## Ag3AsS4 (space group Pmn21), N replacing S
ML-r2SCAN with HSE06 band edges results
remark: further charges may be stable
(0/-1) acceptor level above the valence band: 0.6 eV

## BrO2F (space group P212121)
ML-r²SCAN results
modulus of rigidity (G): 9 GPa

## NdMgNi2 (space group Pmma), (001) surface
an ML model of the study of adsorption in HSE06 (starting from r2SCAN's structures) results
H adsorption energy (HSE06): -0.7 eV

## LiTlS2 (space group I-42d)
ML-HSE results
high-frequency dielectric constant: 5.4

## Sr4Zr4N7 (space group P-3m1)
ML-r²SCAN results
B_0: 126 GPa

## amorphous Pb50Ti41Hf9 oxide
ML-r2SCAN+rVV10 results
remark: a learned potential made the glass
E_form: -2.6 eV atom⁻¹

## a-HfO2–La2O3–Ta2O5 (71.8 mol% HfO2, 24.4 mol% La2O3, 3.8 mol% Ta2O5)
ML-r²SCAN results
remark: a learned potential made the glass
zero-frequency dielectric constant: 22

## InAlS3 (space group Cc), (010) surface, from the bulk band edges
ML-r²SCAN results
E_vac − E_VBM: 6.5 eV

## HfTiV2P2O14(110) surface (space group Pmm2)
ML-r²SCAN results
E_vac − E_VBM: 8.2 eV

## YLuO3/SrTiO3 on a (001) SrSn0.75Ti0.25O3 substrate
an ML model of a dielectric-dependent hybrid with spin–orbit coupling results
remark: this method failed a lab check
conduction-band offset (second layer minus the first layer): -3.1 eV

## a-Al2O3–ZrO2–SiO2 (40.8 mol% Al2O3, 42.3 mol% ZrO2, 16.9 mol% SiO2)
ML-r²SCAN results
remark: a learned potential made the glass
zero-frequency dielectric constant: 12

## Cu3NbS4 (space group P-43m), Al replacing Nb
an ML model of the study of a defect (r2SCAN, against HSE06's band edges) results
remark: further charges may be stable
energy of formation of the defect with the Fermi energy at the gap centre, in the growth limit that favours it: 0.7 eV

## Ir (space group Fm-3m), dilute Ag solute
ML-r²SCAN results
solution energy relative to the elemental solute: 1.6 eV

## LaIrBN (space group P4/nmm)
ML-r²SCAN results
plasma frequency: 3.0 eV

## V8Ga2Al (space group C2/m)
ML-r²SCAN results
predicted bandgap: 0.0 eV

## La3NdYSc3O12 (space group P21/c)
ML-PBE0 results
static dielectric constant: 29

## Ag3Ge2 (space group P-6m2)
ML-r²SCAN results
plasma frequency: 6.6 eV

## NbOAs (space group P21/c), As-on-O antisite defect
ML-r2SCAN with HSE06 band edges results
remark: further charges may be stable
(0/-1) acceptor level above the valence band: 0.4 eV

## Ga4InSb5 (space group R3m), Sb vacancy, in the growth regime where the defect forms most readily
ML-r2SCAN+rVV10 with HSE06 band edges results
remark: further charges may be stable
formation energy for E_F in the middle of the band gap: 1.9 eV

## Sr3Ir8Sn7Si (space group Amm2), (010) surface
an ML model of the study of adsorption in HSE06+D4 (starting from r2SCAN's structures) results
H* adsorption energy ΔE_ads (hybrid DFT, HSE06+D4): -1.1 eV

## P63/mmc Ti(0001) on Pmn21 Cu2HgSiSe4(010)
ML-r2SCAN+rVV10 with HSE06 band edges results
remark: this method failed a lab check
electron Schottky barrier: 0.2 eV

## ZrO2–largely disordered Zn3Os interface
ML-r²SCAN results
remark: a learned potential made the glass; this method failed a lab check
effective work function (EWF): 3.9 eV

## AgRb2BP2 (space group C2/c)
ML-HSE results
predicted bandgap: 2.2 eV

## single-layer ZrNCl on a NiSi2(110) electrode
ML-r2SCAN+rVV10 results
unrelaxed separation energy per unit area: 0.3 J/m2